Estimates, from a fitted model

For each compound: ML-estimated Debye temperature [K]; ML-estimated bulk modulus [GPa]; ML-estimated thermal conductivity [W/mK]
CaScAgTe3: 193 43 0.89
ZrP$_{1.7}$S$_{0.3}$: 475 140 7.8
CdP: 257 66 2.34
B$_{7}$As$_{2}$H$_{9}$N$_{2}$: 285 12 2.92
Pr$_{5}$Ni$_{19}$B$_{6}$: 381 150 23.2
CoGeTe$_{3}$ (R-3): 194 38 1.55
PtSb0.98Bi0.02: 182 130 25.1
AlFe$_{8}$Sn$_{2}$H$_{19}$: 430 64 3.71
Nd$_{4}$Mn$_{1.55}$Au$_{0.0625}$Ag$_{1.1875}$Ge$_{4}$: 276 80 1.69
BaMg$_{4}$: 266 27 17.0
Ti$_{2}$BS (P6$_{3}$/mmc): 650 160 30.4
RbRh$_{2}$S$_{4}$ (Fd-3m): 252 73 3.56
Tb$_{3}$Sb$_{4}$Pd$_{3}$: 240 90 3.19
CaNb2: 251 90 20.4
Ag4PrAs2: 208 76 8.0
OMn$_{2}$: 441 120 9.9
MgNb$_{4}$O$_{11}$: 514 170 2.39
VAs$_{3}$ (Im-3): 382 100 4.61
YBaNiO$_{4}$: 374 130 2.22
Na$_{2}$Ta$_{2}$Cr$_{3}$O$_{23}$: 250 23 1.83
As2CsOs2: 203 54 6.9
NdPtGe$_{3}$: 272 110 18.4
DyRe$_{2}$GeC: 293 190 12.5
Sm$_{5}$Al$_{2}$Ir (I4/mcm): 202 61 1.05